Estimated by a model fitted to DFT

Within ML-estimated r2SCAN+rVV10, a bcc V(110)/tetragonal Na₂HgO₂(110) junction (remark: this method failed a lab check: work of separation) is found to have a W_sep of 4.5 J m⁻².

Pnma PtSi(100) on Pmmn RuB2(001) was studied in ML-estimated r2SCAN+rVV10, where its W_sep equals 3.6 J m⁻².

R-3c Ga2O3(10-11) on R-3c TeO3(10-11) was studied in ML-estimated r2SCAN+rVV10, where its W_sep equals 2.8 J m⁻².

Within ML-estimated r2SCAN+rVV10, a rutile IrO₂(101)/cubic NaF(100) junction (remark: this method failed a lab check: work of separation) is found to have a W_sep of 0.5 J m⁻².

a rhombohedral NaYS₂(0001)/hexagonal ScAl₃C₃(0001) junction was studied in ML-estimated r2SCAN+rVV10, where its W_sep equals 1.9 J m⁻².

Within ML-estimated r2SCAN+rVV10, a cubic CoSi(111)/CsCl-type ThTe(111) junction is found to have a W_sep of 3.2 J m⁻².

La(111) deposited on WC-terminated ζ-Fe2N-type W₂C(110) was studied in ML-estimated r2SCAN+rVV10 (remark: this method has passed no lab check, and failed one on pairs that react), where its W_sep equals 3.6 J m⁻².

Pm-3m ErMg(110) on P2/c Lu2WO6(100) was studied in ML-estimated r2SCAN+rVV10 (remark: this method failed a lab check: work of separation), where its W_sep equals 2.5 J m⁻².